Surrogate-model predictions for materials that may not exist (not simulated directly).

Calculations on Y3Mg3PtAuAg (P-6) with ML-r2SCAN (remark: probably metallic, and in good metals electrons carry most of the heat) yield a glass limit of κ$_{lat}$ of 0.530 W m⁻¹ K⁻¹.

Calculations on La2TePdN (P4/mmm) with ML-r2SCAN (remark: probably metallic, and in good metals electrons carry most of the heat) yield a glass limit of κ$_{lat}$ of 0.580 W m⁻¹ K⁻¹.